Machine-learning estimates, not calculations

1. Ti₂GaC(0001) on top of Pt(110): ML-estimated r2SCAN+rVV10 work per unit area to separate the interface into two free surfaces 6.06 J/m²
2. Im-3m Na(100) on Fm-3m ZrC(100): ML-estimated r2SCAN+rVV10 work per unit area to separate the interface into two free surfaces 0.78 J/m²
3. Co₂Al₉(101) on top of WB₂(0001): ML-estimated r2SCAN+rVV10 work per unit area to separate the interface into two free surfaces 4.74 J/m²
4. CuAu(101)–Ta-terminated Ta₂AlC(0001) interface: ML-estimated r2SCAN+rVV10 (remark: this method has passed no lab check, and failed one on pairs that react) reversible work per unit area to separate the interface into two free surfaces 3.93 J/m²
5. P4/nmm NdOCl(001) on P-4m2 InGaSb2(001) [zincblende (100)]: ML-estimated r2SCAN+rVV10 work per unit area to separate the interface into two free surfaces 0.22 J/m²
6. MgTiO₃(0001) on top of GaPO₄(0001): ML-estimated r2SCAN+rVV10 work per unit area to separate the interface into two free surfaces 3.01 J/m²
7. Cmcm BaPd(010) on Pm-3m Ca3SnO(110): ML-estimated r2SCAN+rVV10 (remark: this method failed a lab check: work of separation) work per unit area to separate the interface into two free surfaces 0.73 J/m²
8. P63/mmc Nb2GaC(0001) on Fm-3m ZrB12(100): ML-estimated r2SCAN+rVV10 work per unit area to separate the interface into two free surfaces 4.87 J/m²
9. RuAs₂(001) on top of Rb₂O(111): ML-estimated r2SCAN+rVV10 work per unit area to separate the interface into two free surfaces 0.53 J/m²
10. ZnSe(110) on top of KErTe₂(101̄4): ML-estimated r2SCAN+rVV10 work per unit area to separate the interface into two free surfaces 0.32 J/m²
11. P2/c GdTaO4(11-1) on I4/mmm Ba2ZrS4(001): ML-estimated r2SCAN+rVV10 work per unit area to separate the interface into two free surfaces 0.63 J/m²
12. TaN(101̄0) (P6̄m2) on top of Ru₂B₃(101̄2): ML-estimated r2SCAN+rVV10 work per unit area to separate the interface into two free surfaces 2.35 J/m²
13. MnGa(001) on top of Mo₃Ga(100): ML-estimated r2SCAN+rVV10 work per unit area to separate the interface into two free surfaces 4.3 J/m²
14. Cr₅B₃(101) on top of cubic ZnS(100): ML-estimated r2SCAN+rVV10 (remark: this method failed a lab check: work of separation) work per unit area to separate the interface into two free surfaces 2.7 J/m²
15. Pm-3m YbHg(110) on Pm-3m CuAu3(100): ML-estimated r2SCAN+rVV10 work per unit area to separate the interface into two free surfaces 2.65 J/m²
16. Ni₃Se₂(011̄2) on top of WSi₂(001): ML-estimated r2SCAN+rVV10 work per unit area to separate the interface into two free surfaces 1.21 J/m²